# Values estimated by a neural network (not first-principles results)

We ran ML-r²SCAN on Ti4CuN3 (P6_3/mmc) and found that its plasma frequency is 2.98 eV.
We ran ML-r²SCAN on GaSr2N2 (I4/mmm) and found that its plasma frequency is 2.27 eV.
When Zn6CuPdBa2 (Fm-3m) is calculated with ML-r²SCAN, the plasma frequency is 3.50 eV.
We ran ML-r²SCAN on Al2Ni3Y (P6/mmm) and found that its plasma frequency is 4.93 eV.
We ran ML-r²SCAN on ZnPd2Sr2 (Immm) and found that its plasma frequency is 4.65 eV.
When Al2PdIrSr (P4/nmm) is calculated with ML-r²SCAN, the plasma frequency is 4.26 eV.
When Al4PtRh (R3m) is calculated with ML-r²SCAN, the plasma frequency is 5.53 eV.
We ran ML-r²SCAN+rVV10 on Sc3Ba2Sb3 (P6_3/mcm) and found that its plasma frequency is 1.75 eV.